Surrogate-model predictions

| compound | theory | remark | W_sep [J/m2] |
|---|---|---|---|
| Pm-3m HfIr3(111) on Im-3m Na(110) | ML-predicted r2SCAN+rVV10 | - | 1.6 |
| P63/mmc WS2(0001) on I41/amd ScVO4(101) | ML-predicted r2SCAN+rVV10 | - | 0.4 |
| Pnma TiB(101) on Im-3m K(110) | ML-predicted r2SCAN+rVV10 | - | 1.1 |
| LaOCl(001) with a CsGeI3(11-20) overlayer | ML-predicted r2SCAN+rVV10 | - | 0.2 |
| Pbam Ti9Se2(010) on Fd-3m Lu2Ti2O7(110) | ML-predicted r2SCAN+rVV10 | this method failed a lab check: work of separation | 1.7 |
| P-6m2 NbN(10-11) on Fm-3m Ca(100) | ML-predicted r2SCAN+rVV10 | - | 2.3 |
| SrCaSn(100) with a Hf3Si2(100) overlayer | ML-predicted r2SCAN+rVV10 | this method failed a lab check: work of separation | 1.6 |
| Pm-3m BaNbO3(111) on R-3m B(10-11) | ML-predicted r2SCAN+rVV10 | this method failed a lab check: work of separation | 3.4 |
| P63/mmc La(0001) on Pnnm NiSb2(101) | ML-predicted r2SCAN+rVV10 | - | 2.5 |
| NaYS2(0001) with a K2PdCl6(111) overlayer | ML-predicted r2SCAN+rVV10 | - | 0.5 |
| Ru(0001) with a hexagonal NbN(10-11) overlayer | ML-predicted r2SCAN+rVV10 | - | 4.4 |
| R-3m BaSiF6(11-20) on P-3m1 BaMg2Sb2(10-11) | ML-predicted r2SCAN+rVV10 | - | 0.3 |
| ScPt(110) with a LaMg3(111) overlayer | ML-predicted r2SCAN+rVV10 | - | 2.1 |
| Pm-3m NbIr3(110) on P4/mmm NbIr(101) | ML-predicted r2SCAN+rVV10 | - | 5.1 |
| CaSO4(001) with an YPO4(100) overlayer | ML-predicted r2SCAN+rVV10 | - | 0.6 |